Predictions of a model fitted to DFT for real and hypothetical materials

N₂H₈NaAlF₆ (Fm3̄m, #225)
functional: ML-r²SCAN
predicted E_g: 7.53 eV